# Learned estimates of DFT results for materials that may not exist (not first-principles results)

Compound & Space group & System & Functional & Remark & Result \\
\hline
orthorhombic AlInN2(110) [wurtzite (10-10)] on InSe(0001) [P6_3/mmc] & - & - & ML-r²SCAN+rVV10 with HSE06 band edges & - & VBO (AlInN2 − InSe) -0.04 eV \\
orthorhombic ScGeNbO6 & Pna2_1 & - & ML-DFT (r2SCAN) & without LO-TO splitting & top zone-centre optical mode 836 cm-1 \\
monoclinic ZrSbO4F & C2/c & 300 K & ML-DFT (r2SCAN) & - & lattice thermal conductivity κ_l in the absence of isotopic disorder 6.6 W/m·K \\
triclinic W3Se5S5 & P1 & 300 K & ML-r²SCAN+rVV10 & - & lattice thermal conductivity κ_l in the absence of isotopic disorder 15.4 W/m·K \\
orthorhombic Ga2Mg3Si2 (001) surface & Immm & - & ML-DFT (r2SCAN) & - & vacuum work function 3.50 eV \\
TaMoSn4 & P4/mmm & (111) surface & ML-DFT (PBEsol) & - & vacuum work function 4.30 eV \\
orthorhombic CoCrSi & Pnma & - & ML-DFT (r2SCAN) & - & formation energy from the elements -0.39 eV atom⁻¹ \\
ZnGa4As4S & R3m & S vacancy, in the growth that favours it most & ML-r²SCAN with HSE06 band edges & further charges may be stable & formation energy with the Fermi level at midgap 1.58 eV \\
amorphous Ti65Cu35 oxide & - & - & ML-r²SCAN+rVV10 & a learned potential made the glass & energy of formation ΔE_f -2.76 eV atom⁻¹ \\
MnCl2·H2O & Pnma & neutral Mn vacancy, Mn-rich & ML-r²SCAN+U+rVV10 & - & defect formation enthalpy ΔH_f 5.31 eV \\
orthorhombic CdTi2O & Cmcm & - & ML-DFT (r2SCAN) & - & plasma energy ħω_p 2.65 eV \\
ZrIr2 on Ge(111) & - & - & ML-r²SCAN with HSE06 band edges & this method failed a lab check & n-type Schottky barrier height 0.50 eV \\
Cd2SeTe(001) covered by FeB4 & - & - & ML-r²SCAN with HSE06 band edges & this method failed a lab check & n-type Schottky barrier height 0.01 eV \\
monoclinic UNaO3Cl & Pm & 300 K & ML-DFT (r2SCAN) & - & lattice thermal conductivity κ_l in the absence of isotopic disorder 1.45 W/m·K \\
NaP4N7 & Pnma & at 300 K & ML-DFT (r2SCAN) & - & lattice thermal conductivity κ_l in the absence of isotopic disorder 13.3 W/m·K \\
orthorhombic Ca2As2O7 & Imma & - & ML-hybrid DFT (HSE06) & - & predicted VBM–CBM gap 3.20 eV \\
Ag3RhPd2Ga3 & P-62m & - & ML-DFT (r2SCAN) & - & predicted VBM–CBM gap 0.00 eV \\
orthorhombic Np2SO4 & Fddd & lithium dopant on a neptunium site, optimal growth conditions for forming the defect & ML-r²SCAN with HSE06 band edges & further charges may be stable & formation energy with the Fermi level at midgap 2.21 eV \\
Rb2GeBr6 & Fm-3m & (111) surface & ML-r²SCAN+rVV10 & - & ionization potential (IP) 6.36 eV \\
Cu(Rh) alloy at 500 K & - & - & ML-DFT (r2SCAN) & - & grain-boundary segregation free energy ΔG_seg -0.13 eV \\
Ir-B-Co-Si metallic glass (24 at.% B, 14 at.% Co and 8 at.% Si, balance Ir) & - & - & ML-DFT (r2SCAN) & a learned potential made the glass; the modulus is about 15% above a fully relaxed glass's & Young's modulus 173 GPa \\
Rh(001)–Ti2N(110) (anti-rutile type) interface & - & - & ML-r²SCAN+rVV10 & this method failed a lab check & work of separation 4.88 J m-2 \\
trigonal Hf2CaN3 & P-3m1 & neutral nitrogen vacancy defect, N-rich conditions & ML-DFT (r2SCAN) & - & defect formation enthalpy ΔH_f 4.22 eV \\
interface of KTa0.75Sb0.25O3 with YGa0.25Lu0.75O3 on a (001) YInO3 substrate & - & - & an ML model of a dielectric-dependent hybrid+SOC & this method failed a lab check & VBO (KTa0.75Sb0.25O3 − YGa0.25Lu0.75O3) -0.65 eV \\
RbNa8I & R3m & - & ML-DFT (r2SCAN) & - & electrical resistivity at 300 K 11.0 μΩ cm \\
triclinic SnTl3I5 & P1 & - & ML-r²SCAN+rVV10 & - & predicted VBM–CBM gap 2.24 eV \\
monoclinic TiMg4Ga2 & C2/m & - & ML-DFT (r2SCAN) & - & plasma energy ħω_p 3.37 eV \\
trigonal SeS & P3_121 & sulfur vacancy defect & ML-hybrid DFT (HSE06) & further charges may be stable & acceptor ionization energy (−/0) 1.42 eV \\
hexagonal Ba5As3H (10-10) surface & P6_3/mcm & - & ML-DFT (r2SCAN) & - & ionization potential (IP) 3.78 eV \\
a-Se-Si-S-Ge (32 at.% Si, 21 at.% S and 12 at.% Ge, balance Se) & - & - & ML-DFT (r2SCAN) & a learned potential made the glass & total dielectric constant (electronic + ionic) 8.0 \\
β-U2Na2O7 & - & - & ML-r²SCAN and HSE06 & - & static k value 12.1 \\
tetragonal Sn2PtFeTa2 & I-42d & arsenic dopant on a tin site & ML-r²SCAN with HSE06 band edges & further charges may be stable & (0/+) CTL above the VBM 1.40 eV \\